Predictions of a model fitted to DFT for possibly hypothetical materials

Calculations on S on Ge's site in FeGeS2 [Pnma] with ML-DD-RSH-CAM (remark: further charges may be stable) yield an acceptor level (-/0) above E$_v$ of 1.01 eV.